{"formula": "SnIn3Ca2", "sg": "#3", "xc": "ML-r²SCAN", "elastic tensor component C33 [GPa]": 71}
{"formula": "Rb2HgS2", "sg": "P63/mmc", "xc": "ML-r2SCAN+rVV10", "elastic tensor component C33 [GPa]": 45}
{"formula": "ZnIr2B", "sg": "#63", "xc": "ML-r²SCAN", "elastic tensor component C33 [GPa]": 452}
{"formula": "BiRa6Ge2As", "sg": "#14", "xc": "ML-r2SCAN+rVV10", "elastic tensor component C33 [GPa]": 37}
{"formula": "NPd15", "sg": "P4/mmm", "xc": "ML-r²SCAN", "elastic tensor component C33 [GPa]": 227}
{"formula": "Be4V2Mo", "sg": "#71", "xc": "ML-r²SCAN", "elastic tensor component C33 [GPa]": 376}
{"formula": "Ta4As3", "sg": "#12", "xc": "ML-r2SCAN+rVV10", "elastic tensor component C33 [GPa]": 286}
{"formula": "HgP7", "sg": "P21/c", "xc": "ML-r²SCAN", "elastic tensor component C33 [GPa]": 73}
{"formula": "Cd2In2Pd", "sg": "#166", "xc": "ML-r²SCAN", "elastic tensor component C33 [GPa]": 103}
{"formula": "Ni3GaZn2HoLa2", "sg": "#147", "xc": "ML-r²SCAN", "elastic tensor component C33 [GPa]": 103}
{"formula": "VTaTi2Ge2", "sg": "#71", "xc": "ML-r²SCAN", "elastic tensor component C33 [GPa]": 328}
{"formula": "Ga4Zn3PdLa2", "sg": "#111", "xc": "ML-r²SCAN", "elastic tensor component C33 [GPa]": 122}